Output of a DFT surrogate for real and hypothetical materials (not calculations)

| formula | space group | case | functional | remark | result |
|---|---|---|---|---|---|
| triclinic C$_{26}$H$_{6}$F$_{10}$N$_{2}$ | P-1, triclinic | - | ML-r²SCAN+rVV10 | - | effective mass of holes 4.1 m0 |
| orthorhombic Al$_{2}$SnSb | Cmcm, orthorhombic | - | ML-r²SCAN+rVV10 | - | bulk modulus B 55 GPa |
| a-Mg$_{0.7}$Si$_{0.3}$O$_{1.3}$ | - | - | an ML model of a learned potential | - | volumetric mass density 2.81 g/cc |
| orthorhombic Ba$_{2}$SiSe$_{4}$ | Ama2, orthorhombic | - | ML-r²SCAN+rVV10 | - | effective mass of holes 1.49 m0 |
| monoclinic BaGe$_{2}$ | Pc, monoclinic | - | ML-DD-RSH-CAM with spin-orbit coupling | - | estimated energy band gap 0.73 eV |
| tetragonal Ca$_{4}$Sb$_{2}$O | I4/mmm, tetragonal | $\mathrm{V_{Sb}}$ defect | ML-DD-RSH-CAM | further charges may be stable | (0/+) donor level above the valence band 1.79 eV |
| a-Ag$_{39}$La$_{31}$Se$_{22}$Te$_{8}$ | - | - | ML-r²SCAN+rVV10 | a learned potential made the glass | volumetric mass density 7.16 g/cc |
| triclinic Ti$_{2}$Ge$_{5}$As$_{2}$Se$_{9}$ | P-1, triclinic | - | ML-r²SCAN+rVV10 | without LO-TO splitting | highest optical phonon frequency at Γ 325 cm-1 |
| AlAs(110) covered by AuSn | - | - | ML-DFT (r2SCAN) | - | specific interfacial energy 0.78 J m⁻² |
| orthorhombic BaMgSi$_{5}$N$_{8}$ | Pmn2$_{1}$, orthorhombic | - | ML-r²SCAN+rVV10 | - | estimated energy band gap 4.11 eV |
| rhombohedral ZnTiO$_{3}$(0001)/SiO$_{2}$(001) (P4$_{1}$2$_{1}$2) | - | - | ML-r²SCAN+rVV10 with HSE06 band edges | - | ΔE$_{v}$ (ZnTiO$_{3}$ relative to SiO$_{2}$) 0.79 eV |
| amorphous Fe$_{71}$P$_{19}$Zn$_{3}$Zr$_{7}$ alloy | - | - | ML-DFT (r2SCAN) | a learned potential made the glass | volumetric mass density 7.07 g/cc |
| TiTlCr3Te6Se | P-421m | - | ML-DFT (r2SCAN) | - | bulk modulus B 36.4 GPa |
| Li3CaInSiN4 | C2/m | - | ML-DFT (r2SCAN) | - | r2SCAN-calculated ε$_{inf}$ 5.03 |
| rhombohedral Ho$_{6}$SbO$_{12}$ | R-3, rhombohedral | (14-50)-oriented surface | ML-DFT (r2SCAN) | - | surface formation energy 1.21 J m⁻² |
| orthorhombic GaSi$_{3}$ | Pmna, orthorhombic | (010)-oriented surface | ML-DFT (r2SCAN) | - | work function φ 4.61 eV |
| Pt3Mg3Sn4 | Im-3m | - | ML-DFT (r2SCAN) | - | heat of formation -0.56 eV/atom |
| Y2ReO5 | P4/n | Re vacancy | ML-hybrid DFT (HSE06) | further charges may be stable | (0/+) donor level above the valence band 1.08 eV |
| tetragonal Na$_{5}$Er$_{4}$Si$_{4}$O$_{16}$F | I-4, tetragonal | 300 K | ML-DFT (r2SCAN) | - | phonon thermal conductivity of the isotopically pure crystal 1.84 W/mK |
| a-B$_{0.5}$Si$_{0.37}$P$_{0.13}$O$_{1.815}$ | - | - | ML-r²SCAN+rVV10 | a learned potential made the glass | volumetric mass density 2.09 g/cc |
| tetragonal Mg$_{4}$Ta$_{3}$Ti$_{3}$Mn$_{2}$S$_{16}$ | I-4m2, tetragonal | - | ML-hybrid DFT (HSE06) | - | estimated energy band gap 0.49 eV |
| hexagonal TaMnSi | P-62m, hexagonal | - | ML-DFT (r2SCAN) | - | plasma frequency 2.05 eV |
| orthorhombic KTlTi$_{2}$V$_{2}$O$_{10}$ | Pna2$_{1}$, orthorhombic | - | ML-r²SCAN+U | - | estimated energy band gap 2.83 eV |
| ScHf2Pt9 | P4/mmm | (103) surface | ML-DFT (r2SCAN) | - | work function φ 4.75 eV |